Rough figures, taken from calculations and perturbed at random

{"formula": "monoclinic hafnium oxide", "sg": "No. 14", "case": "Al replacing Hf adjacent to Ca replacing Hf", "xc": "approximate hybrid DFT (HSE06)", "remark": "the host may rearrange around Al_Hf–Ca_Hf(0); the host may rearrange around Ca_Hf(0)", "E_b (positive means attraction) for Al_{Hf}^{0} + Ca_{Hf}^{0} → (Al_{Hf}–Ca_{Hf})^{0} [eV]": 0.88}
{"formula": "monoclinic ZrO2", "sg": "P21/c", "case": "Ti on Zr's site next to Y on Zr's site", "xc": "approximate hybrid DFT (HSE06)", "remark": "the host may rearrange around Ti_Zr–Y_Zr(+1)", "E_b (positive means attraction) for Ti_{Zr}^{+} + Y_{Zr}^{0} → (Ti_{Zr}–Y_{Zr})^{+} [eV]": 0.03}
{"formula": "4H-silicon carbide", "case": "S replacing C adjacent to a vacancy on the Si sublattice", "xc": "approximate hybrid DFT (HSE06)", "remark": "S_C–v_Si can rearrange into a lower defect; v_Si(-4) may not be converged; v_Si can rearrange into a lower defect", "E_b (positive means attraction) for n-type limit, E_F = E_c [eV]": 5.37}
{"formula": "monoclinic ordered Hf0.5Zr0.5O2", "sg": "No. 7", "case": "C replacing O adjacent to N replacing O, compositionally ordered alloy", "xc": "approximate hybrid DFT (HSE06)", "remark": "the host may rearrange around C_O–N_O(+7); C_O–N_O(+7) may not be converged; the host may rearrange around C_O(+6); C_O(+6) may not be converged; a level of C_O–N_O may be missing", "E_b (positive means attraction) for C_{O}^{6+} + N_{O}^{+} → (C_{O}–N_{O})^{7+} [eV]": 0.63}
{"formula": "low quartz (silica)", "case": "Sn replacing Si adjacent to Sn replacing Si", "xc": "approximate hybrid DFT (HSE06)", "E_b (positive means attraction) for neutral defects [eV]": -0.05}
{"formula": "diamond (carbon)", "case": "Ge substitutional adjacent to a Mg substitutional", "xc": "approximate hybrid DFT (HSE06)", "E_b (positive means attraction) for Ge_{C}^{0} + Mg_{C}^{+} → (Ge_{C}–Mg_{C})^{+} [eV]": 1.71}
{"formula": "beta-gallium oxide", "sg": "No. 12", "case": "Al replacing Ga adjacent to Zr replacing Ga", "xc": "approximate hybrid DFT (HSE06)", "E_b (positive means attraction) for Al_{Ga}^{0} + Zr_{Ga}^{+} → (Al_{Ga}–Zr_{Ga})^{+} [eV]": 0.07}
{"formula": "GaN (gallium nitride)", "case": "Fe replacing Ga adjacent to a vacancy on the N sublattice", "xc": "approximate hybrid DFT (HSE06)", "E_b (positive means attraction) for Fe_{Ga}^{0} + V_{N}^{+} → (Fe_{Ga}–V_{N})^{+} [eV]": 0.34}
{"formula": "rutile germanium dioxide", "case": "vacancy on the Ge sublattice adjacent to interstitial H", "xc": "approximate hybrid DFT (HSE06)", "remark": "the host may rearrange around v_Ge–H_i(+1); the host may rearrange around v_Ge–H_i(0); v_Ge–H_i can rearrange into a lower defect", "ε(0/+) − E_v [eV]": 1.03}
{"formula": "2H-molybdenum disulfide", "sg": "No. 194", "case": "F replacing S adjacent to Nb replacing Mo", "xc": "approximate hybrid DFT (HSE06)", "E_b (positive means attraction) for F_{S}^{0} + Nb_{Mo}^{-} → (F_{S}–Nb_{Mo})^{-} [eV]": 0.15}
{"formula": "GaSb", "sg": "F-43m", "case": "C migration by the interstitial mechanism, zinc-blende, charge 0", "xc": "approximate DFT (r2SCAN)", "migration barrier for 3D percolation [eV]": 0.2}
{"formula": "sapphire (alumina)", "case": "C replacing Al adjacent to Hf replacing Al", "xc": "approximate hybrid DFT (HSE06)", "remark": "C_Al–Hf_Al(0) has rearranged away from the named sites; C_Al–Hf_Al(-2) has rearranged away from the named sites", "E_c − ε(2-/0) [eV]": 2.19}
{"formula": "Si (silicon)", "case": "Al substitutional adjacent to a S substitutional", "xc": "approximate hybrid DFT (HSE06)", "remark": "at or just beyond a band edge in HSE06", "ε(-/0) − E_v [eV]": 1.15}
{"formula": "monoclinic InGaZnO4 (IGZO)", "sg": "No. 10", "case": "Ga antisite on the Zn site adjacent to a vacancy on the In sublattice, compositionally ordered alloy", "xc": "approximate hybrid DFT (HSE06)", "remark": "the host may rearrange around Ga_Zn–v_In(+1); Ga_Zn–v_In can rearrange into a lower defect", "ε(-/+) − E_v [eV]": 0.92}